Crystal & Theory & Remark & Dielectric constant κ (static) \\
\hline
Si-B-Al-O-N glass (cation ratio Si:B:Al = 49:28:23, N/(N+O) = 0.55) & ML-r²SCAN & a learned potential made the glass & 6.75 \\